Estimates only: a machine-learned model predicted what each named method would give, and no value below is a calculation or measurement. Some random noise has been added.

In ML-r2SCAN+rVV10, the work of separation after relaxation associated with CaF2(111) (fluorite structure) coated with Rh(001), with P at 0.20 monolayer coverage at the boundary (remark: this method failed a lab check: a work of adhesion's change between two substrates) is 0.2 J/m².
The ML-r2SCAN+rVV10 number for the relaxed work of adhesion of the Nb(110)/FeB-type HfSi(210) interface after the addition of H at a dose of 9.4e14 cm^-2 (remark: this method has passed no lab check, and failed one on pairs that react) is 3.1 J/m².
We report the ML-r2SCAN+rVV10 film-substrate work of separation (including relaxation, with the impurity remaining on the surface where it is more stable) for Mg(0001)/CrB-type YSi(010) with 4.1 atoms of O per square nanometre between film and substrate (remark: this method has passed no lab check, and failed one on pairs that react) as 1.48 J/m².
If ML-r2SCAN+rVV10 is used for the Ag(001)-on-W2C(111) (ζ-Fe2N structure) interface carrying S impurities at 8.2e14 cm⁻² (remark: this method has passed no lab check, and failed one on pairs that react), the resulting relaxed separation work is about 0.9 J/m2.
The short answer is that the ML-r2SCAN work of separation (relaxed separated slabs minus the joined interface, per unit area, with the impurity on its preferred side) for Bi(0001) on In2O3(110) (bixbyite structure) with C at an areal density of 2.1 nm^-2 where the two meet (remark: not checked against measurements) is 0.2 J/m2.
For an interface holding 0.86 ML of F between Ga(010) and ζ-Fe2N-type W2C(111) (remark: this method has passed no lab check, and failed one on pairs that react), we find the ML-r2SCAN+rVV10 separation energy per unit area (after relaxation, impurity kept on the side that minimizes the energy) to be 1.4 J/m2.
For the relaxed work of adhesion for the Ba(110)-on-LaB6(111) (calcium hexaboride structure) interface carrying 8.7e14 H atoms per square centimetre (remark: not checked against measurements), the ML-r2SCAN value is 0.9 J/m2.
For TiAl(101) on ZrO2(210) (polar orthorhombic hafnia structure) with O at an areal density of 4.3 nm^-2 where the two meet (remark: not checked against measurements), ML-r2SCAN gives the work of separation as about 1.4 J/m2.
The separation energy per unit area (after relaxation, impurity kept on the side that minimizes the energy) that ML-r2SCAN+rVV10 assigns to Ta(110) on corundum-type Al2O3(11-20) with C at a coverage of 0.80 ML where the two meet (remark: this method failed a lab check: a work of adhesion's change between two substrates) is 1.77 J/m2.
Within ML-r2SCAN+rVV10, the work of separation for Pb(001) on Si-ended Mo3Si(110) (A15 structure) with C at a dose of 6.0e14 cm^-2 where the two meet (remark: this method has passed no lab check, and failed one on pairs that react) comes to about 1.22 J/m².
For reference, the ML-r2SCAN+rVV10 relaxed separation work for a layer of Os(0001) on a substrate of rhenium diboride-type ReB2(11-20) with B impurities at 1.1e15 cm⁻² sandwiched between them (remark: this method has passed no lab check, and failed one on pairs that react) is 5.2 J/m2.
